Calculated results with some random noise added

Compound  Case  Method  Binding energy (positive if they attract) (Fermi level at the conduction band's bottom) [eV]
β-SiC  O on the C site complexed with O on the C site (O_C–O_C)  approximate DFT-HSE06  0.85